Yb3IrZn3Si2 [P-62m]
functional: ML-DFT-r2SCAN
elastic constant (C11): 131 GPa

Zr2Sc3Zn10Fe2Co3 [I4mm, #107]
functional: ML-DFT-r2SCAN
interband ε2 (0.5 eV): 61

ScEr4WGa2 [P3m1]
functional: ML-DFT-r2SCAN
absorption of a small sphere in water (400 to 700 nm): 14.4 μm²/μm³

Al2(CN2)3(11-20) surface [R-3c, #167]
functional: ML-DFT-r2SCAN
filled surface states above valence top: 0.97 eV

AuTa3O9 [C2/c, #15]
functional: ML-DFT-r2SCAN
distance to the next valence band: 0.008 eV

CaCu2GeSe4(001) surface [I-42m, #121], from the bulk band edges
functional: ML-DFT-r2SCAN
electron affinity: 4.29 eV

C14H18N6 [P-1, #2]
functional: ML-r²SCAN+rVV10
isochoric specific heat at 298 K: 1.23 J/(g K)

Na8TiSb4 [Fd-3m, #227]
functional: ML-r²SCAN+SOC
valence spin splitting coefficient α: 0.0000 eV Å